A fitted model's guesses for materials that may not exist

In₄ZnBe₃Ba₄S₁₂ (P1̄) by ML-r2SCAN => high-frequency dielectric constant ε_∞ (r2SCAN) 5.69
Rh(111) bonded to MgF₂(110) by ML-r2SCAN+rVV10 (remark: this method failed a lab check) => work of separation 0.64 J m-2
AlSb–InAs₁₋ₓPₓ (x = 0.875) heterointerface, pseudomorphic on InP(110) by ML-HSE06+SOC (remark: this method failed a lab check) => valence band offset ΔE_v (positive if lower in InAs₀.₁₂₅P₀.₈₇₅) 0.86 eV
Ga₄PtCa (Cmcm) by ML-r2SCAN => G 40.1 GPa
LiCuSb (P4/nmm) by ML-r2SCAN+rVV10 => G 23.9 GPa
W2Fe21B6 (Fm-3m), (210) surface by ML-r2SCAN => surface energy per unit area 2.82 J m-2
Sn₂TaSc₆ (P6̄2m) by ML-r2SCAN => Drude plasma frequency 1.84 eV
C₁₆H₁₃BrO (Amm2) by ML-r2SCAN+rVV10 => G 4.72 GPa
ZnSc₂Si₂ (C2/m) by ML-r2SCAN => Drude plasma frequency 2.55 eV
Ga₅ZnAl₇SiO₁₉ (R3̄) by ML-r2SCANh (remark: without LO-TO splitting) => highest Γ-point phonon frequency 841 cm-1
Sr3Au2Ge2 (C2/m), (010) surface by ML-r2SCAN => surface energy per unit area 0.75 J m-2
non-crystalline As₁₀Te₁₉Se₇₁ (at.%) by ML-r2SCAN+rVV10 (remark: a learned potential made the glass) => material density 4.64 g/cc